At the ML-HSE06 + SOC level, a GaP0.1875As0.8125/In0.25Al0.5Ga0.25P heterostructure on GaAs(001) (remark: this method failed a lab check) shows a valence band offset ΔE_v (positive if lower in the second layer) of 0.63 eV.
At the ML-r²SCAN+rVV10 level, C3H3F3NKO3S in Pnma shows an average electron effective mass of 3.6 m0.
According to ML-HSE06, amorphous SiO2–MgO–Al2O3 (52.2 mol% SiO2, 39.1 mol% MgO, 8.7 mol% Al2O3) (remark: a learned potential made the glass) has a predicted gap with tail states of 5.41 eV.
According to ML-r²SCAN with HSE06 band edges, N-terminated diamond(111) with a LaZn overlayer (remark: this method failed a lab check) has an n-type SBH of 1.23 eV.
At the ML-r2SCAN level, Nb6MnGa in Pm-3 shows a plasma frequency ω_p of 2.94 eV.
At the ML-HSE06 + SOC level, a Ga0.125In0.875As/ZnSe0.5S0.5 heterostructure on InP(001) (remark: this method failed a lab check) shows a conduction band offset ΔE_c (positive if lower in the first layer) of 0.77 eV.
At the ML-r2SCAN level, amorphous Co41Ni30B29 (at.%) (remark: a learned potential made the glass; the modulus is about 15% above a fully relaxed glass's) shows a modulus of elasticity of 175 GPa.
According to ML-r2SCAN, K5Ti3ON5 in C2 has an enthalpy of formation of -1.22 eV/atom.
According to ML-HSE06, amorphous Al42Si41Nb17 oxide (remark: a learned potential made the glass) has a predicted gap with tail states of 4.60 eV.
According to ML-r2SCAN, a neutral vacant Ca site in Li2CaO2 in P-3m1 (calcium-rich environment) has a formation energy E_f of 8.89 eV.
According to ML-HSE06 + SOC, a ZnO/Ga0.75Al0.25N heterostructure on In0.125Ga0.875N(0001) (remark: this method failed a lab check) has a valence band offset ΔE_v (positive if lower in the second layer) of 0.16 eV.
At the ML model of a dielectric-dependent hybrid + SOC level, β-Al1.25Ga0.75O3/β-Al1.5Ga0.5O3 on β-Al0.25In0.5Ga1.25O3(001) (remark: this method failed a lab check) shows a conduction band offset ΔE_c (positive if lower in the first layer) of 0.16 eV.